ML estimates for materials that may not exist (not calculations):

ML-r2SCAN+rVV10 run on amorphous La-Si-O-N (cation ratio La:Si = 93:7, N/(N+O) = 0.05) (remark: a learned potential made the glass) finished: formation energy = -3.52 eV atom⁻¹